These calculated values have been blurred a little, so none is exact.

The short answer is that the approximate r²SCAN unrelaxed work of separation for the a-HfO$_2$–Bi$_3$In interface (remark: a learned potential made the glass) is 0.5 J/m².
Within the approximate r²SCAN approximation, the lowest energy found relative to the nearest pair (charge -2, 4.77 Å apart) for N on S's site next to N on S's site in 2H-MoS2 (P63/mmc) (remark: N_S–N_S(-2) has its parts in two layers) takes the value about 0.0 eV.
The short answer is that the approximate r²SCAN transition level above valence band (0/-2) for La on Zr's site next to interstitial F in monoclinic ZrO2 (P21/c) (remark: the host may rearrange around La_Zr–F_i(0)) is about 1.09 eV.
The metastable transition level below conduction band (-1/-2) obtained with approximate HSE06 for the (Ca$_\text{Al}$–H$_\text{i}$) defect complex in α-Al$_2$O$_3$ is 3.45 eV.
With approximate r²SCAN, the transition level above valence band (0/-2) for Ge on Al's site next to Ge on Al's site in α-Al2O3 (R-3c) is about 5.01 eV.
For CuAu(101) on ReB2(10−10) (rhenium diboride structure), we find the approximate r²SCAN+rVV10 work of separation to be about 3.21 J/m².
According to approximate r²SCAN+rVV10 with HSE06 band edges, the electron barrier from the lower sheet into the upper for SrFI on GaS equals 1.82 eV.
For a (10$\bar{1}$2) GB in Ru with S substituting for Ru at the site of small Voronoi volume, the segregation energy per defect at the approximate r²SCAN (Ansatz, on a learned potential's structure, mesh ang: 32) level of theory is about -1.9 eV.
The approximate r²SCAN data give the valence band offset (In0.5Al0.5P less In0.5Ga0.5P) for the interface of In0.5Al0.5P on In0.5Ga0.5P(001) as about -0.20 eV.
The valence offset (film less substrate) obtained with approximate r²SCAN+rVV10 with HSE06 band edges for the YN(100)/AlInP$_2$(001) [zincblende (100)] heterojunction is -0.93 eV.
This section concerns Sc in place of Ga or In at the interface of In0.5Ga0.5P on GaAs(001) (1.56×10¹⁴ per cm²), whose segregation energy (from the interior of GaAs) in approximate HSE06 is about -0.5 eV.
